# A fitted model's guesses (not calculations)

ML-r2SCAN+rVV10 gives bilayer NbOsSe4 (remark: this method failed a lab check) an ideal work of separation of 0.366 J/m2.
ML-r2SCAN+U predicts that CuFe(SO4)2 (R-3) has an average electron effective mass of 12.7 m₀.
ML-r2SCAN with hybrid band edges predicts that amorphous Ca2Sc2O5 on GaSb (remark: a learned potential made the glass; this method failed a lab check) has an electron barrier height of 2.16 eV.
ML-PBEsol gives Zn6Ag5Sn4Pd3Rh (Cm) a shear modulus μ of 28.7 GPa.